* La0.5Bi0.5LuO3/BaZrO3 on LaScO3(001): an ML model of a dielectric-dependent hybrid + SOC (remark: this method failed a lab check) conduction band offset of BaZrO<sub>3</sub> with respect to La<sub>0.5</sub>Bi<sub>0.5</sub>LuO<sub>3</sub> 0.0 eV
* BiLuO<sub>3</sub>/Sr<sub>0.5</sub>Pb<sub>0.5</sub>Hf<sub>0.5</sub>Ge<sub>0.5</sub>O<sub>3</sub> heterojunction on NdGaO<sub>3</sub>(001): an ML model of a dielectric-dependent hybrid + SOC (remark: this method failed a lab check) conduction band offset of Sr<sub>0.5</sub>Pb<sub>0.5</sub>Hf<sub>0.5</sub>Ge<sub>0.5</sub>O<sub>3</sub> with respect to BiLuO<sub>3</sub> 0.2 eV
* Ba<sub>0.5</sub>Ca<sub>0.5</sub>Zr<sub>0.75</sub>Ge<sub>0.25</sub>O<sub>3</sub>/Bi<sub>0.5</sub>Y<sub>0.5</sub>ScO<sub>3</sub> heterojunction on LSAT(001): an ML model of a dielectric-dependent hybrid + SOC (remark: this method failed a lab check) conduction band offset of Y<sub>0.5</sub>Bi<sub>0.5</sub>ScO<sub>3</sub> with respect to Ba<sub>0.5</sub>Ca<sub>0.5</sub>Zr<sub>0.75</sub>Ge<sub>0.25</sub>O<sub>3</sub> -0.1 eV
* KTaO<sub>3</sub>/LaSc<sub>0.5</sub>Al<sub>0.5</sub>O<sub>3</sub> heterojunction on BaTiO<sub>3</sub>(001): an ML model of a dielectric-dependent hybrid + SOC (remark: this method failed a lab check) conduction band offset of LaAl<sub>0.5</sub>Sc<sub>0.5</sub>O<sub>3</sub> with respect to KTaO<sub>3</sub> 2.6 eV
* SrZr0.25Sn0.75O3/SrHfO3 on PrScO3(001): an ML model of a dielectric-dependent hybrid + SOC (remark: this method failed a lab check) conduction band offset of SrHfO<sub>3</sub> with respect to SrZr<sub>0.25</sub>Sn<sub>0.75</sub>O<sub>3</sub> 1.1 eV
* β-Al<sub>1.25</sub>In<sub>0.5</sub>Ga<sub>0.25</sub>O<sub>3</sub>/β-Al<sub>0.5</sub>In<sub>0.25</sub>Ga<sub>1.25</sub>O<sub>3</sub> heterojunction on β-In<sub>0.25</sub>Ga<sub>1.75</sub>O<sub>3</sub>(010): an ML model of a dielectric-dependent hybrid + SOC (remark: this method failed a lab check) conduction band offset of β-Al<sub>0.5</sub>In<sub>0.25</sub>Ga<sub>1.25</sub>O<sub>3</sub> with respect to β-Al<sub>1.25</sub>In<sub>0.5</sub>Ga<sub>0.25</sub>O<sub>3</sub> -0.2 eV
* SrSnO<sub>3</sub>/Na<sub>0.5</sub>K<sub>0.5</sub>NbO<sub>3</sub> heterojunction on PbHf<sub>0.5</sub>Ti<sub>0.5</sub>O<sub>3</sub>(001): an ML model of a dielectric-dependent hybrid + SOC (remark: this method failed a lab check) conduction band offset of K<sub>0.5</sub>Na<sub>0.5</sub>NbO<sub>3</sub> with respect to SrSnO<sub>3</sub> -0.7 eV
* β-Ga<sub>1.75</sub>Al<sub>0.25</sub>O<sub>3</sub>/β-Al<sub>1.25</sub>In<sub>0.25</sub>Ga<sub>0.5</sub>O<sub>3</sub> heterojunction on β-Al<sub>0.75</sub>Ga<sub>1.25</sub>O<sub>3</sub>(010): an ML model of a dielectric-dependent hybrid + SOC (remark: this method failed a lab check) conduction band offset of β-Al<sub>1.25</sub>In<sub>0.25</sub>Ga<sub>0.5</sub>O<sub>3</sub> with respect to β-Al<sub>0.25</sub>Ga<sub>1.75</sub>O<sub>3</sub> 0.5 eV
* SrTi<sub>0.5</sub>Zr<sub>0.5</sub>O<sub>3</sub>/SrTi<sub>0.75</sub>Hf<sub>0.25</sub>O<sub>3</sub> heterojunction on BaSn<sub>0.25</sub>Ti<sub>0.75</sub>O<sub>3</sub>(001): an ML model of a dielectric-dependent hybrid + SOC (remark: this method failed a lab check) conduction band offset of SrHf<sub>0.25</sub>Ti<sub>0.75</sub>O<sub>3</sub> with respect to SrZr<sub>0.5</sub>Ti<sub>0.5</sub>O<sub>3</sub> -0.7 eV
* PbSn<sub>0.25</sub>Hf<sub>0.75</sub>O<sub>3</sub>/BaSnO<sub>3</sub> heterojunction on K<sub>0.5</sub>Ag<sub>0.5</sub>NbO<sub>3</sub>(001): an ML model of a dielectric-dependent hybrid + SOC (remark: this method failed a lab check) conduction band offset of BaSnO<sub>3</sub> with respect to PbHf<sub>0.75</sub>Sn<sub>0.25</sub>O<sub>3</sub> -0.8 eV
* BiLu<sub>0.25</sub>Al<sub>0.75</sub>O<sub>3</sub>/KSb<sub>0.25</sub>Ta<sub>0.75</sub>O<sub>3</sub> heterojunction on KTaO<sub>3</sub>(001): an ML model of a dielectric-dependent hybrid + SOC (remark: this method failed a lab check) conduction band offset of KTa<sub>0.75</sub>Sb<sub>0.25</sub>O<sub>3</sub> with respect to BiAl<sub>0.75</sub>Lu<sub>0.25</sub>O<sub>3</sub> 0.4 eV
* CaSnO<sub>3</sub>/NaSbO<sub>3</sub> heterojunction on LaInO<sub>3</sub>(001): an ML model of a dielectric-dependent hybrid + SOC (remark: this method failed a lab check) conduction band offset of NaSbO<sub>3</sub> with respect to CaSnO<sub>3</sub> -1.7 eV